Machine-learning estimates for possibly hypothetical materials (not first-principles results).

Si0.1875Ge0.8125/Si0.84375Ge0.15625 heterojunction, coherently strained to (001)-oriented Si
functional: ML-HSE06+SOC
remark: this method failed a lab check
conduction band lineup (Si0.84375Ge0.15625 measured from Si0.1875Ge0.8125): -0.25 eV

a-HfO2 covered by largely disordered HfPb
functional: ML-DFT (r2SCAN)
remark: a learned potential made the glass; this method failed a lab check
effective work function (EWF): 3.54 eV

CaAu4Sn12 [Im-3], neutral Sn vacancy, Sn-rich
functional: ML-DFT (r2SCAN)
energy of formation: 1.14 eV

YScAs2O8 [#46]
functional: ML-DFT (r2SCAN)
E_f: -2.47 eV atom⁻¹